Surrogate-model predictions

Within ML-predicted HSE06, Ga on In's site next to I on O's site in bixbyite In2O3 (remark: shallow levels aren't counted) is found to have a transition level below conduction band (+3/+1) of 1.94 eV.

Within ML-estimated r2SCAN, I on the O site paired with a O vacancy, q = +3 in GeO2 (P3121) (α-quartz) is found to have a hopping barrier for long-range diffusion of 2.89 eV.

A single Na interstitial with Sb occupying one Ge site as its nearest neighbour in diamond-cubic Ge (Fd-3m) was studied in ML-estimated HSE06, where its binding energy (positive if they attract) (between neutral defects) equals -0.03 eV.

Within ML-HSE06, the C-on-O substitution as a nearest neighbour of the Zr monovacancy in monoclinic ZrO2 is found to have a charge-neutral pair binding energy of 9.08 eV.

Cl on O's site next to Mo on Ga's site in β-Ga2O3 was studied in surrogate HSE06 (remark: shallow levels aren't counted), where its transition level above valence band (+4/+3) equals 1.02 eV.

Within ML-predicted HSE06, La replacing a Hf atom paired with Ti at a Zr site in HfZrO4 (Pc) (an ordered alloy) is found to have a binding energy (positive if they attract) (La_Hf(-1) + Ti_Zr(-2) → La_Hf–Ti_Zr(-3)) of -0.16 eV.

A defect pair of a vanadium dopant on a Si site and H in an interstitial position in zinc-blende silicon carbide was studied in ML-estimated HSE06, where its E_b for (vanadium_Si–H_i)[+2] from vanadium_Si[+1] + H_i[+1] (positive if bound) equals 0.37 eV.

Ge on Ga's site next to P on Ga's site in wurtzite GaN was studied in ML-HSE06, where its binding energy (attraction positive) for Ge_Ga(+1) + P_Ga(+2) → Ge_Ga–P_Ga(+3) equals -0.94 eV.

Within ML-estimated HSE06, P substituting for Hf next to substitutional Y on the Hf sublattice in monoclinic HfO2 (remark: shallow levels aren't counted) is found to have a 0/-2 thermodynamic level (from VBM) of 4.3 eV.

Within estimated HSE06, the Ga_P-V_P pair in zinc-blende InP (remark: shallow levels aren't counted) is found to have a transition level above valence band (+3/+2) of 0.04 eV.

Within surrogate HSE06, the Zr_La substitutional defect next to Ag occupying one La site in hexagonal La2O3 (remark: shallow levels aren't counted) is found to have a +2/+1 ionization level above the VBM of 0.25 eV.

B occupying one Sc site as a nearest neighbour of a single Si atom replacing Sc in cubic Sc2O3 was studied in estimated HSE06, where its charge-conserving binding energy for B_Sc(+1) + Si_Sc(+1) → B_Sc–Si_Sc(+2) equals 0.61 eV.